Surrogate-model predictions

{"formula": "α-quartz silicon(IV) oxide", "sg": "#154", "case": "defect pair of carbon on the oxygen site and a silicon vacancy", "xc": "ML-predicted HSE06 hybrid DFT", "binding energy of the complex (positive if bound) for C_O⁺¹ + V_Si⁰ → (C_O–V_Si)⁺¹ [eV]": 8.92}
{"formula": "rutile tin(IV) oxide", "sg": "#136", "case": "tin-vacancy-assisted migration of tin-site iron, charge state 0", "xc": "surrogate r2SCAN meta-GGA", "migration barrier [eV]": 3.5}
{"formula": "BN (boron nitride)", "sg": "#216", "case": "defect pair of aluminum on the boron site and tin on the boron site", "xc": "ML-estimated HSE06 hybrid DFT", "binding energy of the complex (positive if bound) for Al_B⁰ + Sn_B⁻¹ → (Al_B–Sn_B)⁻¹ [eV]": 0.38}
{"formula": "θ-aluminum(III) oxide", "sg": "#12", "case": "defect pair of nickel on the aluminum site and phosphorus on the aluminum site", "xc": "surrogate HSE06 hybrid DFT", "remark": "shallow levels aren't counted", "(+1/-1) charge transition level below the CBM [eV]": 1.84}
{"formula": "4H-SiC", "sg": "P63mc", "case": "Al on C's site next to interstitial Na", "xc": "surrogate HSE06 hybrid DFT", "binding energy of the complex (positive if bound) for neutral defects [eV]": 2.66}
{"formula": "diamond cubic elemental silicon", "case": "defect pair of a substitutional palladium dopant and a substitutional antimony dopant", "xc": "estimated HSE06 hybrid DFT", "binding energy of the complex (positive if bound) for Fermi energy at the valence band edge [eV]": -0.18}
{"formula": "wurtzite gallium mononitride", "case": "defect pair of tin on the gallium site and strontium on the gallium site", "xc": "surrogate HSE06 hybrid DFT", "binding energy of the complex (positive if bound) for Fermi energy at mid-gap [eV]": 0.4}
{"formula": "baddeleyite (zirconium(IV) oxide)", "case": "defect pair of carbon on the oxygen site and interstitial oxygen", "xc": "surrogate HSE06 hybrid DFT", "binding energy of the complex (positive if bound) for C_O⁰ + Oᵢ⁻² → (C_O–Oᵢ)⁻² [eV]": 1.39}